crystalline Al3ZrN4 on amorphous Al2O3 with 7 O/nm² between them
functional: ML-r2SCAN
remark: a learned potential made the glass
unrelaxed work of adhesion: 4.37 J m-2